## amorphous gallium-arsenic-sulfur (17 at.% Ga, 15 at.% As and 68 at.% S)
ML-r2SCAN+D3 results
remark: a learned potential made the glass
energy of formation: -0.26 eV per atom

## SrCa2VF8 (space group P2/m)
ML-HSE06 results
predicted energy band gap: 3.80 eV

## amorphous Al25.7Si9.4Ti5.7O40.3N19
an ML model of a learned potential results
ρ_mass: 3.05 g/cc

## BaO2(001) (I4/mmm) covered by NbN(100) (Fm-3m)
ML-r2SCAN+rVV10 with HSE06 band edges results
remark: this method failed a lab check
electron barrier height: 1.98 eV